Machine-learning estimates, not calculations

The Nb_Al-Sb_Al complex in α-Al2O3 was studied in estimated HSE06, where its defect-pair binding energy for Nb_Al(0) + Sb_Al(-2) → Nb_Al–Sb_Al(-2) equals 1.29 eV.